Please note that all values here are machine-learned estimates of the indicated method's results, not actual calculations or measurements. Some random noise has been added.

The estimated r2SCAN+rVV10 data give the interfacial work of separation for the Ag(111)/IrO2(110) boundary decorated with Al impurities at 8.6e14 cm⁻² (remark: this method has passed no lab check, and failed one on pairs that react) as 2.4 J m-2.
Within the estimated r2SCAN+rVV10 approximation, the work of separation after relaxation for Sb(0001) in contact with Ta2O5(100) across an interface containing 4.7e14 C atoms per square centimetre (remark: this method failed a lab check: a work of adhesion's change between two substrates) takes the value 0.5 J m-2.
Entry for Rh(111) in contact with Ta-ended tungsten carbide-type TaN(0001) across an interface containing an amount of O equivalent to 0.22 ML (remark: not checked against measurements): estimated r²SCAN relaxed interfacial work of separation = 3.67 J m-2.
In this work, the relaxed separation energy per unit area for the interface between Ag(001) and HfGeO4(001) containing 6.8 O atoms per square nanometre (remark: this method failed a lab check: a work of adhesion's change between two substrates) at the estimated r2SCAN+rVV10 level is 0.48 J m-2.
Estimated r²SCAN puts the relaxed interfacial work of separation for TaN-ended Ta2N(11-21) coated with Ag(111), with B at a coverage of 1/2 ML at the boundary (remark: not checked against measurements) at about 2.4 J m-2.
For Ag(001) on Ti-ended Ti5Si3(0001) with Al at a coverage of 1/2 ML where the two meet (remark: this method has passed no lab check, and failed one on pairs that react), the interfacial work of separation (both surfaces relaxed, impurity retained by the one that binds it more strongly) expected from estimated r2SCAN+rVV10 is about 2.5 J m-2.
Applied to a film of Au(111) on CeO2(110) with 0.18 ML of C at the interface (remark: not checked against measurements), estimated r²SCAN gives the film-substrate work of separation (including relaxation, with the impurity remaining on the surface where it is more stable) as 0.73 J m-2.
For a system consisting of the Nb(110)/YF3(010) boundary decorated with 0.33 ML of N (remark: not checked against measurements), the estimated r²SCAN interfacial work of separation (both surfaces relaxed, impurity retained by the one that binds it more strongly) is about 0.7 J m-2.
For Pd2Si(0001) covered first with 0.67 ML of O and then with Bi(0001) (remark: this method has passed no lab check, and failed one on pairs that react), we find the estimated r2SCAN+rVV10 relaxed work of separation (cost per unit area of detaching the film, with the impurity on the more favourable face) to be 0.98 J m-2.
Question: For a film of NiAl(110) on MgF2(100) with Al impurities at 6.4e14 cm⁻² at the interface (remark: not checked against measurements), what is the relaxed separation energy per unit area in estimated r²SCAN? Answer: about 0.40 J m-2.
Note on a layer of Cu(111) on a substrate of baddeleyite-type HfO2(-111) with 9.2 atoms of C per square nanometre sandwiched between them (remark: this method failed a lab check: a work of adhesion's change between two substrates): relaxed adhesion energy (work per area to split the interface, minimized over which surface keeps the impurity) with estimated r2SCAN+rVV10 is about 0.48 J m-2.
Using estimated r²SCAN, we find that the relaxed separation work (lower of the values for leaving the impurity on the film or on the substrate) for Bi(0001)/Ta-ended Ta2AlC(0001) with N at 1.57 monolayer coverage between film and substrate (remark: not checked against measurements) is 0.0 J m-2.
When the Ag(001)/tetragonal zirconia-type ZrO2(001) stack with 0.62 ML of F between the layers (remark: not checked against measurements) is treated with estimated r²SCAN, the relaxed interfacial work of separation is about 1.22 J m-2.
The estimated r²SCAN functional places the work of separation (relaxed separated slabs minus the joined interface, per unit area, with the impurity on its preferred side) for W(110)/Ti5Si3(10-10) with a sheet density of 9.9e14 O atoms per cm² between film and substrate (remark: not checked against measurements) at about 1.7 J m-2.
Checked the estimated r²SCAN relaxed work of separation for Ag(001) on ZrN(001) with C at a dose of 5.7e14 cm^-2 between them (remark: not checked against measurements) and got 1.19 J m-2.
The value we adopt for the estimated r2SCAN+rVV10 relaxed separation work (lower of the values for leaving the impurity on the film or on the substrate) of the Ru(0001)/Ta2O5(100) interface with 8.7e14 atoms/cm² of F (remark: this method failed a lab check: a work of adhesion's change between two substrates) is 1.1 J m-2.
The estimated r2SCAN+rVV10 result for the relaxed separation work of Sr(111) bonded to TaN-ended Ta2N(-12-11) with Cl impurities at 1.3e15 cm⁻² in between (remark: this method has passed no lab check, and failed one on pairs that react) is 0.69 J m-2.
Density functional theory with estimated r²SCAN puts the relaxed film-substrate work of separation for the Sb(0001)/Pd2Si(11-21) stack with 9.4e14 S atoms per square centimetre between the layers (remark: not checked against measurements) at 0.0 J m-2.
